Surrogate-model predictions

[ML-estimated r2SCAN+rVV10] orthorhombic Sr2SnS4(100) with a L12 ThRh3(110) overlayer (remark: this method failed a lab check: work of separation): work of separation = 1.84 J/m²
[ML-estimated r2SCAN+rVV10] rhombohedral RhF3(10-14) with a tetragonal V3B2(110) overlayer (remark: this method failed a lab check: work of separation): work of separation = 5.45 J/m²
[ML-estimated r2SCAN+rVV10] Pm-3m HfIr3(100) on P-3m1 TiTe2(0001): work of separation = 1.95 J/m²
[ML-estimated r2SCAN+rVV10] SiC(110) [F-43m] with a tetragonal V3B2(100) overlayer (remark: this method failed a lab check: work of separation): work of separation = 4.07 J/m²
[ML-estimated r2SCAN+rVV10] fcc Au(100) with a cubic SrHg(111) overlayer: work of separation = 2.08 J/m²
[ML-estimated r2SCAN+rVV10] tetragonal Nb5Se4(100) with a β-W(100) overlayer: work of separation = 2.15 J/m²
[ML-estimated r2SCAN+rVV10] cubic Na2S(110) with a monoclinic SrGa4O7(001) overlayer: work of separation = 1.5 J/m²
[ML-estimated r2SCAN+rVV10] R-3c Zr3O(0001) on Fd-3m Si(111) (remark: this method failed a lab check: work of separation): work of separation = 3.71 J/m²
[ML-estimated r2SCAN+rVV10] orthorhombic Na2PtO2(011) with a tetragonal MoO2(100) overlayer (remark: this method failed a lab check: work of separation): work of separation = 0.99 J/m²
[ML-estimated r2SCAN+rVV10] hexagonal Ru(0001) with a rhombohedral HgIn(11-20) overlayer: work of separation = 2.59 J/m²
[ML-estimated r2SCAN+rVV10] monoclinic Ba3As14(010) with a rhombohedral KNdTe2(10-14) overlayer: work of separation = 0.37 J/m²
[ML-estimated r2SCAN+rVV10] orthorhombic BaTiO3(010) with a cubic Li3Sb(110) overlayer: work of separation = 1.03 J/m²
[ML-estimated r2SCAN+rVV10] Pm-3m ZrRu(110) on P41212 Ti5Si4(001): work of separation = 3.68 J/m²
[ML-estimated r2SCAN+rVV10] rhombohedral RbPrSe2(0001) with a body-centered tetragonal In(101) overlayer (remark: this method failed a lab check: work of separation): work of separation = 0.33 J/m²
[ML-estimated r2SCAN+rVV10] Ti(0001) on LaPO4(001) (monazite type) (remark: this method failed a lab check: a work of adhesion's change between two substrates): work of separation = 1.51 J/m²
[ML-estimated r2SCAN+rVV10] Im-3m Li(110) on Fm-3m K2SnCl6(110) (remark: this method failed a lab check: work of separation): work of separation = 2.15 J/m²
[ML-estimated r2SCAN+rVV10] R-3c NaNO3(0001) on P63/mmc Na3P(0001): work of separation = 0.54 J/m²
[ML-estimated r2SCAN+rVV10] cubic Ag2O(110) with a hexagonal Co(10-10) overlayer (remark: this method failed a lab check: work of separation): work of separation = 2.77 J/m²
[ML-estimated r2SCAN+rVV10] tetragonal Ba4Sb2O(001) with a cubic GaP(110) overlayer: work of separation = 0.58 J/m²
[ML-estimated r2SCAN+rVV10] cubic Laves phase PrPt2(100) with a monoclinic CuAl(10-1) overlayer: work of separation = 3.23 J/m²
[ML-estimated r2SCAN+rVV10] AlB2-type YSi2(11-20) with a tetragonal TaAs(103) overlayer: work of separation = 1.61 J/m²
[ML-estimated r2SCAN+rVV10] Fm-3m YB12(110) on Pm-3m ZrRu(110): work of separation = 4.35 J/m²
[ML-estimated r2SCAN+rVV10] Fm-3m Ir2P(100) on Fm-3m Li2S(110) (remark: this method failed a lab check: work of separation): work of separation = 1.67 J/m²
[ML-estimated r2SCAN+rVV10] rhombohedral Sb2Te2Se(0001) with a hexagonal NbAu2(10-10) overlayer (remark: this method failed a lab check: work of separation): work of separation = 1.99 J/m²